Estimates, from a fitted model

In the case of B0.4Bi1.6Sn2O7, the room-temperature ML-estimated band gap is 2.87 eV.
The room-temperature ML-estimated highest phonon frequency of CaNb2GaAuO7 is 810 cm⁻¹.